Surrogate-model predictions

Crystal & Space group & Case & Functional & Remark & Result \\
\hline
hexagonal La2O3 & - & 1NN complex of one Li atom in place of a host La atom with substitutional Re on the La site & surrogate HSE06 & - & binding energy (attraction positive) for Li_La(-2) + Re_La(-1) → Li_La–Re_La(-3) 0.05 eV \\
alpha-Al2O3 & R-3c & substitutional Cl on the O sublattice next to a Co atom at an interstitial site & ML-HSE06 & - & binding energy for Cl_O(+1) + Co_i(0) → Cl_O–Co_i(+1) 0.38 eV \\
diamond-cubic Ge & - & interstitial C next to interstitial C & ML-estimated HSE06 & - & association energy for C_i(0) + C_i(0) → C_i–C_i(0) 2.57 eV \\
β-SiC & - & As on Si's site next to Mg on C's site & estimated HSE06 & - & neutral-state association energy 2.45 eV \\
wurtzite AlN & - & Sn on Al's site next to Y on Al's site & ML-predicted HSE06 & - & binding energy of the complex formed via Sn_Al(+1) + Y_Al(0) → Sn_Al–Y_Al(+1) -0.02 eV \\
wurtzite GaN & - & W interstitial carrying total charge 0 & estimated HSE06 & - & long-range migration barrier 1.82 eV \\
2H-WSe2 & P63/mmc & Mg at a W site paired with a H atom at an interstitial site & ML-predicted HSE06 & - & pair binding energy at total charge -2 1.55 eV \\
α-quartz SiO2 & P3221 & Zr at a Si site beside a P atom occupying an O site & surrogate HSE06 & shallow levels aren't counted & +1/0 charge-state transition energy above the VBM 3.22 eV \\
Si3N4 & - & interstitially diffusing Cd with charge 0, β-phase & surrogate r2SCAN & - & migration barrier 0.12 eV \\
InGaZnO4 & P2/m & boron atom occupying a zinc site next to tungsten in place of one gallium atom, an ordered alloy & ML-HSE06 & shallow levels aren't counted & ε(+4/+3) − E_V 1.84 eV \\
cuprite (Cu2O) & - & N on the O site paired with substitutional P on the Cu sublattice & ML-estimated HSE06 & shallow levels aren't counted & transition level above valence band (+1/0) 1.47 eV \\
rock-salt ZrN & - & Pd substituting N and migrating via a N vacancy & ML-r2SCAN & - & hopping barrier for long-range diffusion 3.56 eV \\